# Approximate values from a learned model for possibly hypothetical materials (not simulated directly)

[ML-DFT (r2SCAN)] LuRh₃Re₂ (space group P4/mbm): shear modulus G = 112 GPa
[ML-DFT (r2SCAN)] Y₈GeP₃S₄ (space group R3̄m): shear modulus G = 61 GPa
[ML-r2SCAN+rVV10] Li₃W₁₅N₁₉ (space group Ibam): shear modulus G = 194 GPa
[ML-r2SCAN+U] Hf2TiP9O27 (space group C2): shear modulus G = 36.9 GPa
[ML-DFT (r2SCAN)] Co₅Ge (space group P2₁/m): shear modulus G = 72 GPa
[ML-DFT (r2SCAN)] Ba2In4Ga3Cu3Pd13 (space group P4/mmm): shear modulus G = 34.7 GPa
[ML-r2SCAN+rVV10] Sn₃ZrS₃ (space group P2₁/m): shear modulus G = 18.4 GPa
[ML-DFT (r2SCAN)] Ba₂MgAu (space group Amm2): shear modulus G = 7.8 GPa
[ML-DFT (r2SCAN)] La2Rh3Au (space group R-3m): shear modulus G = 38.6 GPa
[ML-DFT (PBEsol)] TiCoB₄ (space group Pbam): shear modulus G = 182 GPa
[ML-DFT (r2SCAN)] SrBi₃Y₃HfO₁₂ (space group P1): shear modulus G = 42.4 GPa
[ML-r2SCAN+rVV10] Sr₆Mg₂Sb₂Te₅ (space group P3̄m1): shear modulus G = 24.5 GPa
[ML-DFT (r2SCAN)] GdBiSbO₂ (space group Cmcm): shear modulus G = 31.4 GPa
[ML-DFT (r2SCAN)] Zn₂₅Pd₁₈Pt₅Au₁₂ (space group Pm): shear modulus G = 42.3 GPa
[ML-r2SCAN+rVV10] SrAl₂ (space group Cmce): shear modulus G = 35.0 GPa
[ML-r2SCAN+rVV10] Ba₂LaRh (space group P4/nmm): shear modulus G = 8.3 GPa